Q: What does ML-r²SCAN give for Zn9In2Sc3 [Immm, orthorhombic]?
A: The density of states at the Fermi level is 0.41 per eV per atom.

Q: What does ML-r²SCAN give for Mg6LaCa5 [P-1, triclinic]?
A: The density of states at the Fermi level is 0.8 per eV per atom.

Task: estimate the ML-r²SCAN result for W9Pd2Co6Ta3Zr52 [C2, monoclinic].
Answer: density of states at the Fermi level 1.0 per eV per atom

Q: What does ML-r²SCAN give for Cu5ZrAs [P4/mmm, tetragonal]?
A: The density of states at the Fermi level is 0.35 per eV per atom.

Task: estimate the ML-r²SCAN result for PdGaAl3Ti [Fmmm, orthorhombic].
Answer: density of states at the Fermi level 0.36 per eV per atom

Task: estimate the ML-r²SCAN result for PtPdRhTi [F-43m, cubic].
Answer: density of states at the Fermi level 0.8 per eV per atom

Q: What does ML-r²SCAN give for RuCeSi5 [Immm, orthorhombic]?
A: The density of states at the Fermi level is 0.43 per eV per atom.

Q: What does ML-r²SCAN give for MoZr5N6 [C2/m, monoclinic]?
A: The density of states at the Fermi level is 0.34 per eV per atom.

Q: What does ML-r²SCAN give for Ga6In5Mg5 [C2/c, monoclinic]?
A: The density of states at the Fermi level is 0.37 per eV per atom.

Task: estimate the ML-r²SCAN result for Mg15Al [P-6m2].
Answer: density of states at the Fermi level 0.37 per eV per atom

Q: What does ML-r2SCAN+rVV10 give for GaLa2P [Cmcm, orthorhombic]?
A: The density of states at the Fermi level is 0.51 per eV per atom.

Task: estimate the ML-r²SCAN result for Cu2SnNi9 [R-3m].
Answer: density of states at the Fermi level 0.8 per eV per atom